# Predictions of a model fitted to DFT for possibly hypothetical materials

Calculations on Ti3Al(0001)/PdF4(110) with ML-r2SCAN+rVV10 with HSE06 band edges (remark: this method failed a lab check) yield a Schottky barrier height for electrons of 0.94 eV.
Calculations on palladium(II) hexafluoroantimonate in P-1 with ML-HSE06 yield a predicted band-gap energy of 3.80 eV.
Calculations on the ScBa2Cl7(010) surface in P2_1/c (from the bulk band edges) with ML-r2SCAN+rVV10 yield an ionization potential (IP) of 7.30 eV.
With ML-r²SCAN, we obtain for TiP3NiO12 in R3c a predicted band-gap energy of 0.09 eV.
Calculations on the (102) surface of Hf3Co2Ni5N2 in I4/mmm with ML-r²SCAN yield a surface energy γ of 2.37 J m⁻².
With ML-r2SCAN with HSE06 band edges, we obtain for the N self-interstitial in Al5C3N in P6_3/mmc (in the growth that favours it most) (remark: further charges may be stable) a formation energy with the Fermi level at midgap of 4.05 eV.
Calculations on ErLi2NaO3 in P2_1/c with ML-HSE06 (remark: 4f levels left out) yield a predicted band-gap energy of 5.92 eV.
With ML-r2SCAN+rVV10, we obtain for amorphous LuTiH (atomic ratio Lu:Ti:H = 52:40:8, 2.251 g/cm3) (remark: a learned potential made the glass) a Young modulus of 63 GPa.
With ML-r2SCAN+rVV10, we obtain for a neutral Zn vacancy in CaNiZn in C2/m (Zn-rich) a ΔE_f of 1.23 eV.
With ML-r2SCAN+rVV10, we obtain for the In–Te antisite pair in indium monotelluride in R3m (charge: 0) an energy required to interchange two atoms on nearby lattice sites of 2.80 eV.
With ML-r²SCAN, we obtain for Pt3Sr3Rb2I2F34 in P-1 (remark: without LO-TO splitting) a highest-frequency Γ mode without LO–TO splitting of 686 1/cm.
Calculations on lanthanum oxybromide in Pbcn with ML-r2SCAN+rVV10 and HSE06 yield a static dielectric constant κ of 13.6.
With ML-r2SCAN with HSE06 band edges, we obtain for an Ag vacancy defect in AgTmTe2 in P2_12_12_1 (remark: further charges may be stable; 4f levels left out) an E(0/-) - E_VBM of 0.00 eV.
With ML-r2SCAN+rVV10 with HSE06 band edges, we obtain for P63/mmc NbSe2(0001) on Fm-3m MgO(100), fit 2 (remark: this method failed a lab check) a Schottky barrier height for electrons of 5.35 eV.
Calculations on a PdSb2 contact on 4H-SiC(0001) with ML-r²SCAN yield an interface energy per unit area of 1.70 J m⁻².
Calculations on the Pd6MnGe(102) surface in P4/mmm with ML-r²SCAN yield a WF of 4.66 eV.